Predictions of a model fitted to DFT:

ML-r²SCAN run on scandium diboride (space group P6/mmm, hexagonal), neutral vacancy on the B sublattice, B-rich finished: energy of formation = 3.41 eV
ML-r2SCAN+rVV10 run on scandium(III) sulfide (space group Pnma, orthorhombic), neutral vacancy on the Sc sublattice, Sc-rich finished: energy of formation = 7.49 eV
ML-r²SCAN run on HO3RbSe (space group P-1, triclinic), neutral vacancy on the O sublattice, O-rich finished: energy of formation = 2.37 eV
ML-r²SCAN run on CCTO (calcium copper titanate), neutral vacancy on the Ti sublattice, Ti-rich finished: energy of formation = 13.03 eV
ML-r²SCAN run on Cd6GaO13Tc2 (space group P3m1, trigonal), neutral vacancy on the Ga sublattice, Ga-rich finished: energy of formation = 4.48 eV
ML-r²SCAN run on ScPt2Pu (space group P6222), neutral Pu vacancy, Pu-rich finished: energy of formation = 2.83 eV
ML-r2SCAN+rVV10 run on Ga2S2Te (space group I4_1md, tetragonal), neutral vacancy on the Ga sublattice, Ga-rich finished: energy of formation = 3.53 eV
ML-r²SCAN run on HfN6Ta2Zr3 (space group Cmcm, orthorhombic), neutral vacancy on the N sublattice, N-rich finished: energy of formation = 2.42 eV
ML-r²SCAN run on HfIr3 (space group P6_3/mmc, hexagonal), neutral vacancy on the Hf sublattice, Hf-rich finished: energy of formation = 6.01 eV
ML-r²SCAN run on ZnS (space group F-43m), neutral S vacancy, S-rich finished: energy of formation = 4.10 eV
ML-r²SCAN run on Al3CuY (space group I4mm, tetragonal), neutral vacancy on the Cu sublattice, Cu-rich finished: energy of formation = 1.50 eV
ML-r2SCAN+U run on Mn2O11PtRu2 (space group I4_1/amd, tetragonal), neutral vacancy on the Pt sublattice, Pt-rich finished: energy of formation = 4.61 eV
ML-r2SCAN+rVV10 run on SiTe2 (space group P-3m1), neutral Te vacancy, Te-rich finished: energy of formation = 0.63 eV
ML-r2SCAN+rVV10 run on MgZnSe2 (space group P-4m2), neutral Se vacancy, Se-rich finished: energy of formation = 4.17 eV
ML-r²SCAN run on zirconium monosilicide (space group Pnma, orthorhombic), neutral vacancy on the Si sublattice, Si-rich finished: energy of formation = 2.99 eV
ML-r²SCAN run on Nd4O12Ti3 (space group R-3, rhombohedral), neutral vacancy on the O sublattice, O-rich finished: energy of formation = 5.96 eV
ML-r²SCAN run on C4PdTa4 (space group I4/m, tetragonal), neutral vacancy on the Pd sublattice, Pd-rich finished: energy of formation = 1.62 eV
ML-r²SCAN run on TcSbO6 (space group P3), neutral O vacancy, O-rich finished: energy of formation = 2.00 eV
ML-r²SCAN run on Li4Nb3O12Sb (space group R3, rhombohedral), neutral vacancy on the Sb sublattice, Sb-rich finished: energy of formation = 10.55 eV
ML-r2SCAN+rVV10 run on ordered Mg0.5Hg0.5Te (space group I-42d, tetragonal), neutral vacancy on the Mg sublattice, Mg-rich finished: energy of formation = 3.61 eV
ML-r2SCAN+rVV10 run on ZrS3 (space group P21/m), neutral Zr vacancy, Zr-rich finished: energy of formation = 8.25 eV
ML-r²SCAN run on RaAu2SnS4 (space group I222), neutral Ra vacancy, Ra-rich finished: energy of formation = 6.67 eV
ML-r²SCAN run on hexagonal Laves phase HoOs2, neutral vacancy on the Os sublattice, Os-rich finished: energy of formation = 1.91 eV
ML-r2SCAN+rVV10 run on LaCuSe2 (space group P21/c), neutral Cu vacancy, Cu-rich finished: energy of formation = 0.21 eV
ML-r²SCAN run on Ba3IrN3 (space group P6_3/m, hexagonal), neutral vacancy on the Ir sublattice, Ir-rich finished: energy of formation = 2.39 eV
ML-HSE06+D3 run on SSeTi (space group P-3, trigonal), neutral vacancy on the Se sublattice, Se-rich finished: energy of formation = 2.10 eV
ML-r²SCAN run on BaLaAuS3 (space group Cmcm), neutral S vacancy, S-rich finished: energy of formation = 2.27 eV
ML-r²SCAN run on Lu2O4Zn (space group Fddd, orthorhombic), neutral vacancy on the O sublattice, O-rich finished: energy of formation = 5.18 eV
ML-r2SCAN+rVV10 run on Hg5TeS4 (space group P3m1), neutral Te vacancy, Te-rich finished: energy of formation = 0.68 eV
ML-r²SCAN run on Ba6RhS (space group R-3, rhombohedral), neutral vacancy on the S sublattice, S-rich finished: energy of formation = 4.64 eV
ML-r²SCAN run on CoPdZn2 (space group P4/mmm), neutral Pd vacancy, Pd-rich finished: energy of formation = 1.58 eV
ML-r2SCAN+rVV10 run on ClGa8Ge16Y7 (space group Cmmm, orthorhombic), neutral vacancy on the Ga sublattice, Ga-rich finished: energy of formation = 0.54 eV